Ag3Pt2Y in P6/mmm by ML-DFT (r2SCAN) => interband ε_2 at 2 eV 12.4
Zn5Pd6Sc in Cmmm by ML-DFT (r2SCAN) => 700–1350 nm absorption cross section per volume of a sphere in water in the small-particle limit 5.43 μm²/μm³